A fitted model's guesses for known or invented materials (not first-principles results).

In2Si2O7 [C2/m], C on O's site | ML-r2SCAN with HSE06 band edges (remark: further charges may be stable) | charge-state transition level (-/0) referenced to the VBM: 3.28 eV
Zn2Ge2As3P [C2], Ni substituting for Zn | ML-HSE06 (remark: further charges may be stable) | charge-state transition level (-/0) referenced to the VBM: 0.71 eV
Ba2Bi2O2Se3 [C2/m], Ba on Bi's site | ML-r2SCAN with HSE06 band edges (remark: further charges may be stable) | charge-state transition level (-/0) referenced to the VBM: 0.06 eV
ErWO4F [P21/c], antisite O on the F sublattice | ML-r2SCAN with HSE06 band edges (remark: further charges may be stable; 4f levels left out) | charge-state transition level (-/0) referenced to the VBM: 2.22 eV
GaTeBr [Pnnm], antisite Te on the Br sublattice | ML-r2SCAN+rVV10 with HSE06 band edges (remark: further charges may be stable) | charge-state transition level (-/0) referenced to the VBM: 1.47 eV
SrGeSO6 [P312], P on S's site | ML-r2SCAN with HSE06 band edges (remark: further charges may be stable) | charge-state transition level (-/0) referenced to the VBM: 2.06 eV
CuIn3P2Se2 [P-4m2], antisite Cu on the In sublattice | ML-HSE06 (remark: further charges may be stable) | charge-state transition level (-/0) referenced to the VBM: 0.04 eV
beta-strontium aluminate [P6322], O vacancy | ML-DD-RSH-CAM (remark: further charges may be stable) | charge-state transition level (-/0) referenced to the VBM: 7.65 eV
AuPS4 [P-1], I substituting for S | ML-HSE06 (remark: further charges may be stable) | charge-state transition level (-/0) referenced to the VBM: 1.51 eV
YAG (Y3Al5O12) [Ia-3d], N substituting for O | ML-r2SCAN with HSE06 band edges (remark: further charges may be stable) | charge-state transition level (-/0) referenced to the VBM: 2.81 eV
Zn2GeP4 [Pnma], Zn vacancy | ML-HSE06 (remark: further charges may be stable) | charge-state transition level (-/0) referenced to the VBM: 0.15 eV
ordered ZnTe0.25Se0.75 [R3m], N substituting for Te | ML-r2SCAN+rVV10 with HSE06 band edges (remark: further charges may be stable) | charge-state transition level (-/0) referenced to the VBM: 0.06 eV
Ti2Ir2GaSb [I-42d], O on Sb's site | ML-r2SCAN with HSE06 band edges (remark: further charges may be stable) | charge-state transition level (-/0) referenced to the VBM: 0.46 eV
C4H16I4N2O2Pb [P21/c], antisite H on the C sublattice | ML-DD-RSH-CAM (remark: further charges may be stable) | charge-state transition level (-/0) referenced to the VBM: 1.14 eV
silicon disulfide (SiS2) [Fdd2], Al substituting for Si | ML-HSE06 (remark: further charges may be stable) | charge-state transition level (-/0) referenced to the VBM: 0.81 eV
gallium nitride (GaN) [P63mc], Cr substituting for Ga | ML-HSE06 (remark: further charges may be stable) | charge-state transition level (-/0) referenced to the VBM: 3.04 eV
phosphorus (P) [P-1], substitutional C atom | ML-r2SCAN+rVV10 with HSE06 band edges (remark: further charges may be stable) | charge-state transition level (-/0) referenced to the VBM: 1.03 eV
Sc2TiO5 [Pnma], Al on Ti's site | ML-r2SCAN with HSE06 band edges (remark: further charges may be stable) | charge-state transition level (-/0) referenced to the VBM: 1.03 eV
Ga4AlSb5 [R3m], Cr on Al's site | ML-DD-RSH-CAM (remark: further charges may be stable) | charge-state transition level (-/0) referenced to the VBM: 0.31 eV
KInW2O8 [P-3m1], K vacancy | ML-HSE06 (remark: further charges may be stable) | charge-state transition level (-/0) referenced to the VBM: 0.73 eV
K6Si2O7 [P21/c], Ag substituting for Si | ML-r2SCAN with HSE06 band edges (remark: further charges may be stable) | charge-state transition level (-/0) referenced to the VBM: 2.63 eV
Mg2(BO3)F [Pnma], P substituting for O | ML-r2SCAN with HSE06 band edges (remark: further charges may be stable) | charge-state transition level (-/0) referenced to the VBM: 3.52 eV
Li6Al3Tl2InTe12 [I-4], In vacancy | ML-r2SCAN+rVV10 with HSE06 band edges (remark: further charges may be stable) | charge-state transition level (-/0) referenced to the VBM: 0.81 eV
Tb3KSiSe7 [P63], Mo substituting for Tb | ML-r2SCAN with HSE06 band edges (remark: further charges may be stable; 4f levels left out) | charge-state transition level (-/0) referenced to the VBM: 1.80 eV